Surrogate-model predictions

[ML-estimated DFT-HSE06] 3C-SiC (F-43m), Hf_i migration, q=+2: migration barrier = 1.97 eV